# Estimates from a network trained on simulations (not simulated directly)

When amorphous SiO2/HfO2 with an oxide layer of 75% Ra and 25% Ba is calculated with ML-r²SCAN (remark: a learned potential made the glass; this method failed a lab check; the HfO2 is largely crystalline), the threshold voltage shift ΔVth is -1.224 V.
We ran ML-r²SCAN on the a-SiO₂/a-HfO₂ interface with Ag–V oxide interlayer (cation ratio 50:50) (remark: a learned potential made the glass; this method failed a lab check; the HfO2 is largely crystalline) and found that its threshold voltage shift ΔVth is -0.616 V.
When an amorphous SiO₂/HfO₂ stack with an oxide layer whose cations are 50% niobium and 50% tin at a combined areal density of 3.6×10¹⁴ cm⁻² is calculated with ML-r²SCAN (remark: a learned potential made the glass; this method failed a lab check; the HfO2 is largely crystalline), the threshold voltage shift ΔVth is -0.159 V.
We ran ML-r²SCAN on the a-SiO₂/a-HfO₂ interface with Li–V oxide interlayer (cation ratio 75:25) (remark: a learned potential made the glass; this method failed a lab check; the HfO2 is largely crystalline) and found that its threshold voltage shift ΔVth is -0.825 V.